Estimates, from a fitted model

Columns: ML-estimated formation enthalpy [eV/atom]; ML-estimated shear modulus μ [GPa]
Ag₂MoO₃ = -1.18 29.9
Cs₂Ti = 0.18 2.65
Ta₃F₇ = -2.68 37.1
La₆ZrSi₇O₂₅ = -3.56 52
Ga₃AuF₁₂ = -2.38 26.2
V₂Si = -0.55 107
Li2Si4O9 = -3.03 55
K2SeO3 = -1.67 13.2